{"compound": "Ga3AlSb4", "space_group": "P-43m, #215", "system": "substitutional magnesium impurity at the aluminum site", "method": "ML-DFT-HSE06", "remark": "further charges may be stable", "E(0/-) - E_VBM [eV]": 0.02}
{"compound": "HfZr8MoN8", "space_group": "C2/c, #15", "method": "ML-DFT-r2SCAN", "compression modulus [GPa]": 245}
{"compound": "amorphous Ti0.9B0.1O1.95/GaAs", "method": "ML-r²SCAN with hybrid band edges", "remark": "a learned potential made the glass; this method failed a lab check", "CBM of Ti0.9B0.1O1.95 relative to GaAs [eV]": 0.62}
{"compound": "NiAl(110) on K-ended KMgF3(001) (cubic perovskite structure)", "method": "ML-r²SCAN+rVV10 with HSE06 band edges", "n-type Schottky barrier [eV]": 4.36}
{"compound": "AgMg (110) bonded to monoclinic tungsten trioxide-type WO3 (−101)", "method": "ML-r²SCAN+rVV10", "remark": "this method failed a lab check", "work of separation [J m-2]": 1.41}
{"compound": "Ca4MgAgAl2", "space_group": "R-3m, #166", "method": "ML-DFT-r2SCAN", "compression modulus [GPa]": 37.1}
{"compound": "RhAl2", "space_group": "P63/mmc", "system": "(10-10) surface", "method": "ML-DFT-r2SCAN", "E_vac − E_F [eV]": 4.32}
{"compound": "CsLiSr2Cl6", "space_group": "R3, #146", "method": "ML-DFT-HSE06", "estimated electronic band gap [eV]": 6.60}
{"compound": "ZnWO3F2", "space_group": "Cmcm", "system": "interstitial H", "method": "ML-r²SCAN with HSE06 band edges", "remark": "further charges may be stable", "E(0/-) - E_VBM [eV]": 4.86}
{"compound": "amorphous Ba0.57Ta0.29Y0.14Ox", "method": "an ML model of a learned potential", "ρ [g/cm³]": 5.52}
{"compound": "Sn(SN3)2", "space_group": "Pa-3, #205", "method": "ML-DFT-r2SCAN", "remark": "without LO-TO splitting", "maximum zone-center phonon frequency (no LO-TO splitting) [1/cm]": 1879}
{"compound": "In0.5625Ga0.4375As0.5P0.5/AlAsSb (Sb fraction 0.625), (001) orientation, at the in-plane lattice constant of InAs", "method": "ML-HSE06 + spin-orbit coupling", "remark": "this method failed a lab check", "CBM of AlAs0.375Sb0.625 relative to In0.5625Ga0.4375As0.5P0.5 [eV]": 0.84}
{"compound": "YHfSi", "space_group": "P4/nmm, #129", "system": "Hf/Si site exchange, charge: 0", "method": "ML-DFT-r2SCAN", "E_f (close antisite pair) [eV]": 3.17}
{"compound": "Tb2Co2I(11-24)", "space_group": "P63/mmc, #194", "method": "ML-r²SCAN+D4", "E_surf [J m-2]": 1.02}
{"compound": "TaN (10-11) [P-62m] deposited on InBO3 (10-14)", "method": "ML-r²SCAN+rVV10", "remark": "this method failed a lab check", "work of separation [J m-2]": 1.99}
{"compound": "Zr3Sc4TiBe4Ir12", "space_group": "P1, #1", "method": "ML-DFT-r2SCAN", "enthalpy of formation [eV per atom]": -0.94}
{"compound": "Fr3Al2GaS6", "space_group": "Immm, #71", "method": "ML-r²SCAN+rVV10", "enthalpy of formation [eV per atom]": -1.40}
{"compound": "Mn2Nb6FeSb3", "space_group": "Immm, #71", "method": "ML-DFT-r2SCAN", "estimated electronic band gap [eV]": 0.00}
{"compound": "Sr2ZnN2 (001) deposited on SnO2 (100)", "method": "ML-r²SCAN+rVV10", "remark": "this method failed a lab check", "work of separation [J m-2]": 1.08}
{"compound": "V3OF5", "space_group": "Pmn21, #31", "method": "ML-r²SCAN+U", "effective mass of a hole (m*_h) [m0]": 9.3}
{"compound": "largely disordered Nb3Zr on amorphous Al2O3", "method": "ML-DFT-r2SCAN", "remark": "a learned potential made the glass; this method failed a lab check", "effective workfunction Φ_eff [eV]": 3.75}
{"compound": "P43212 Cu2S(100) on P63/mmc WSe2(0001)", "method": "ML-r²SCAN+rVV10", "remark": "this method failed a lab check", "work of separation [J m-2]": 0.32}
{"compound": "Pd2Ga contact to GaN (10-10)", "method": "ML-DFT-r2SCAN", "areal energy density of the interface [J m-2]": 1.72}
{"compound": "amorphous Te0.51Ge0.31Se0.18", "method": "ML-r²SCAN+rVV10", "remark": "a learned potential made the glass", "ρ [g/cm³]": 5.11}